Rough figures, taken from calculations and perturbed at random

* 4H-SiC (P63mc), B on C's site next to interstitial C: approximate HSE06 (remark: B_C–C_i(+3) has rearranged away from the named sites; B_C–C_i(+2) has rearranged away from the named sites) transition level ε(+3/+2) measured from the VBM 1.13 eV
* o-hafnium(IV) oxide (Pca2<sub>1</sub>, No. 29), F atom occupying an O lattice site neighboring a native O interstitial: approximate HSE06 (remark: F_O–O_i(-1) has rearranged away from the named sites; the host may rearrange around F_O–O_i(-3)) transition level ε(-1/-3) measured down from the CBM 0.79 eV